Estimates for ideal, clean interfaces

* P4/mmm TaRu(110)/F$\bar{4}$3m Li$_2$AgSb(100) junction: ML-estimated r2SCAN+rVV10 (remark: this method failed a lab check: work of separation) work of separation 2.1 J m-2